Estimates for ideal, clean interfaces

Ta2C(0001) on SrSi6N8(010) by estimated r2SCAN+rVV10 (remark: this method failed a lab check: work of separation) => work of separation (WoS) 3.3 J/m²
Pm-3m MgPd(111) on Pnma Fe3C(010) by estimated r2SCAN+rVV10 => work of separation (WoS) 2.9 J/m²
RhSi(111) on TiTe2(0001) by estimated r2SCAN+rVV10 => work of separation (WoS) 1.7 J/m²
baryte-type BaSO4(100) covered by CuZn(110) by estimated r2SCAN+rVV10 (remark: this method failed a lab check: a work of adhesion's change between two substrates) => interfacial cleavage energy 0.5 J/m²